Rough figures, taken from calculations and perturbed at random

GaN (gallium nitride), aluminum-for-gallium substitution adjacent to an iron-for-gallium substitution (Al_{Ga}–Fe_{Ga}) | approximate HSE06 hybrid DFT | transition level above valence band (0/-1) 2.37 eV
cubic yttrium oxide, zirconium-for-yttrium substitution adjacent to an oxygen self-interstitial (Zr_{Y}–O_{i}) | approximate HSE06 hybrid DFT | binding energy (positive if they attract) (Zr_Y(0) + O_i(-2) → Zr_Y–O_i(-2)) 0.34 eV
wurtzite AlN (P63mc), Si on Al's site next to interstitial N | approximate HSE06 hybrid DFT (remark: the host may rearrange around Si_Al–N_i(-2)) | binding energy (positive if they attract) (Fermi level at the conduction band's bottom) 1.79 eV
bixbyite indium oxide (Ia-3, #206), gallium-for-indium substitution adjacent to a nitrogen-for-oxygen substitution (Ga_{In}–N_{O}) | approximate HSE06 hybrid DFT (remark: the host may rearrange around Ga_In–N_O(+4)) | transition level above valence band (+4/+3) 0.75 eV
Y3Al5O12 (YAG) (Ia-3d, #230), interstitial molybdenum (Mo_{i}) diffusion, garnet, +2 charge state, unpaired electrons: 2 | approximate HSE06 hybrid DFT | migration barrier (in all three dimensions) 0.82 eV
rhombohedral perovskite lanthanum aluminate, nitrogen-for-oxygen substitution (N_{O}) | approximate HSE06 hybrid DFT | transition level below conduction band (+4/+3) 4.73 eV
BN (boron nitride) (F-43m, #216), Vac_{B}-mediated Mg_{B} diffusion, zinc-blende, -4 charge state | approximate HSE06 hybrid DFT (remark: The guest and the vacancy have formal charges of one sign, so they may repel, and be kept together only by the definition) | migration barrier (in all three dimensions) 3.34 eV
GaP (gallium phosphide), cadmium-for-gallium substitution adjacent to a sulfur-for-phosphorus substitution (Cd_{Ga}–S_{P}) | approximate HSE06 hybrid DFT | binding energy (positive if they attract) (Fermi level at mid-gap) 1.11 eV
alpha-Al2O3 (R-3c), Hf on Al's site next to La on Al's site | approximate HSE06 hybrid DFT (remark: Hf_Al–La_Al(+3) may not be converged) | binding energy (positive if they attract) (Hf_Al(+1) + La_Al(+2) → Hf_Al–La_Al(+3)) -0.72 eV
cubic diamond (carbon), substitutional phosphorus adjacent to substitutional phosphorus (P_{C}–P_{C}) | approximate HSE06 hybrid DFT | binding energy (positive if they attract) (P_C(+1) + P_C(+1) → P_C–P_C(+2)) -2.56 eV
InGaZnO4 (IGZO) (P2/m, #10), hafnium-for-indium substitution adjacent to a magnesium-for-zinc substitution (Hf_{In}–Mg_{Zn}), chemically ordered alloy | approximate HSE06 hybrid DFT | binding energy (positive if they attract) (Fermi level at the conduction band's bottom) -0.28 eV
o-hafnium oxide (Pca21, #29), fluorine-for-oxygen substitution adjacent to a hafnium vacancy defect (F_{O}–Vac_{Hf}) | approximate HSE06 hybrid DFT (remark: F_O–v_Hf can rearrange into a lower defect; v_Hf can rearrange into a lower defect) | binding energy (positive if they attract) (F_O(+1) + v_Hf(-2) → F_O–v_Hf(-1)) 1.01 eV